Q: What does ML-r2SCAN+rVV10 give for rhombohedral CaCu₄As₂ [R3̄m]?
A: The ΔHf is -0.38 eV per atom.

Task: estimate the ML-r2SCAN+rVV10 with HSE06 band edges result for ML arsenene in contact with TiTe₂ (remark: this method failed a lab check).
Answer: barrier height ΦBn 1.31 eV

Task: estimate the ML-RPBE result for the triclinic SnW₆Te₈(100) surface [P1̄].
Answer: RPBE adsorption energy of OH 0.18 eV

Task: estimate the ML-DFT-r2SCAN result for the hexagonal Hf₂GeO₂(101̄2) surface [P6₃/mmc].
Answer: E_surf 1.24 J/m2

Task: estimate the ML-RPBE result for the orthorhombic Ca₃IrN(010) surface [Pnma].
Answer: E_ads(H) from RPBE -0.75 eV

Q: What does ML-DFT-r2SCAN give for monoclinic Zr₂Mn₃Ru [Cc]?
A: The Drude plasma energy ħΩ_p is 1.69 eV.

Task: estimate the ML-DFT-r2SCAN result for the tetragonal GdPu₂Sn(001) surface [P4/mmm].
Answer: Ead of H using r²SCAN -0.75 eV

Q: What does ML-r2SCAN+rVV10 give for the (111) surface of TbMgSb2 [Pbcm]?
A: The E_surf is 0.81 J/m2.

Q: What does ML-r2SCAN+U give for cubic CdInF₅ [P2₁3]?
A: The compression modulus is 67 GPa.

Q: What does ML-DFT-r2SCAN give for trigonal Bi₁₄SnTcAs₈S₁₂ [P3m1]?
A: The shear elastic modulus is 21.2 GPa.

Task: estimate the ML-DFT-r2SCAN result for crystalline Nb3Ru on amorphous Al2O3 (remark: a learned potential made the glass).
Answer: unrelaxed W_sep 2.91 J/m2

Task: estimate the ML model of the study of adsorption in HSE06 (starting from r2SCAN+rVV10's structures) result for the monoclinic Cr₇Se₈(111̄) surface [C2/m].
Answer: E_ads(O) from HSE06 0.60 eV

Q: What does an ML model of the study of a defect (r2SCAN, against HSE06's band edges) give for a H interstitial defect (Hᵢ) in tetragonal In₂SiTe [I4̄2d] (remark: further charges may be stable)?
A: The formation energy of the defect with the Fermi level at mid-gap, under growth conditions that favour it is 1.24 eV.

Q: What does ML-r2SCAN+rVV10 give for bilayer O2Te (remark: this method failed a lab check)?
A: The interfacial work of separation is 0.443 J/m2.

Task: estimate the ML model of the study of a defect (r2SCAN, against HSE06's band edges) result for a substitutional Ga impurity at the Cd site (Ga_Cd) in triclinic Ca₂BeCd₉Se₁₂ [P1] (remark: further charges may be stable).
Answer: formation energy of the defect with the Fermi level at mid-gap, under growth conditions that favour it -0.26 eV

Q: What does ML-r2SCAN+rVV10 give for Pm-3m YbHg(110) on Fm-3m MgS(100) (remark: this method failed a lab check)?
A: The separation work is 0.82 J/m2.

Q: What does ML-DFT (LDA) give for orthorhombic ScCa₂Cu₂ZnSi₃ [Cmcm]?
A: The compression modulus is 87 GPa.

Task: estimate the ML model of a dielectric-dependent hybrid + SOC result for the β-(Al₀.₇₅Ga₀.₂₅)₂O₃–β-AlGaO₃ heterointerface, (010) orientation, at the in-plane lattice constant of β-Al₁.₂₅In₀.₂₅Ga₀.₅O₃ (remark: this method failed a lab check).
Answer: conduction band step from the first layer to the second layer -0.39 eV

Task: estimate the ML-r2SCAN+rVV10 result for ML ZrS₃ in contact with NbC(100).
Answer: unrelaxed work of adhesion 0.73 J/m2

Task: estimate the ML-DFT-r2SCAN result for rhombohedral KBa₃Ce₃PaAs₈ [R3̄m].
Answer: shear elastic modulus 28.7 GPa

Task: estimate the ML-DD-RSH-CAM result for antisite Si on the In sublattice (Si_In) in monoclinic In₂Si₂NO₉ [Cm] (remark: further charges may be stable).
Answer: donor level (0/1+) above Ev 3.91 eV

Q: What does ML-r2SCAN+rVV10 give for P63mc AlN(11-20) on I-42d CuGaS2(110) (remark: this method failed a lab check)?
A: The separation work is 1.20 J/m2.

Q: What does ML-DFT-HSE06 give for Mg10Si3SbO16F5 [C2/c]?
A: The estimated energy band gap is 5.86 eV.

Task: estimate the ML-r2SCAN with HSE06 band edges result for MgRh in contact with ZnO(0001) (remark: this method failed a lab check).
Answer: barrier height ΦBn -0.07 eV